Predictions of a model fitted to DFT for known or invented materials (not calculations):

We ran ML-r2SCAN + spin-orbit coupling on P1 S4 Sc1 (space group No. 82) and found that its r2SCAN gap with SOC is 2.50 eV. We ran ML-r2SCAN + spin-orbit coupling on Ba(PF6)2 (space group Pm-3m) and found that its r2SCAN gap with SOC is 7.96 eV. We ran ML-r2SCAN + spin-orbit coupling on Si4H12Br2O8P2Zn2 (space group P-1) and found that its r2SCAN gap with SOC is 5.12 eV. When Mo4 Na4 O16 Th1 (space group No. 88) is calculated with ML-r2SCAN + spin-orbit coupling, the r2SCAN gap with SOC is 4.31 eV.